Estimates, from a fitted model

For each compound: ML-estimated nanoindentation hardness [gigapascals]; ML-estimated polycrystalline Young's modulus [gigapascals]
Fe₁₇S₁₈ 2.33 90
RhTi₂C 6.6 220
Ti₃.₇Zr₁.₃Sn₃ 5.8 150
SiMo 11.2 330
rhombohedral B₁₃O₂ [R-3m] 36.2 490
Cs₃V₀.₅₅P₀.₄₅Se₄ 1.04 17
Ti₂HN 9.6 260
Yb₀.₉₅Ce₀.₀₅B₆ 24.3 200
Nb₂MgCa₃O₉ 9.1 210
Hf₀.₈Ta₀.₂B 22.1 420
NiIn2Se4 2.03 45
Zr0.59Ti1.41O4 9.4 220
MoC 23.0 546
Cd₁₂Ba 1.41 65
Pb₂Mn₂Ba 1.74 53
Cr12N5 13.4 350
InAl₂Sr₆Sb₇ 2.47 55
Ti2TeC 5.6 210
MoN₇ 2.14 28
Ho2GeO5 7.3 140
Ca6ZrO8 [Fm-3m] 7.0 180
YO₆ 2.75 40
K2Zr3Se7 1.88 43
tetragonal GeB₂Mo₅ [I4/mcm] 15.9 360
CrZn4 2.88 120
monoclinic KSe [P2₁/c] 0.68 22
B₀.₅₄Rh₀.₄₆ 15.9 290
Mg₂Ce 1.81 48
Ge₀.₁₄W₀.₈₆ 10.3 340
Gd2Mo5 4.14 140
NbC₀.₉Os₀.₁ 14.2 390
Ta₀.₉₆Re₀.₀₄ 2.31 200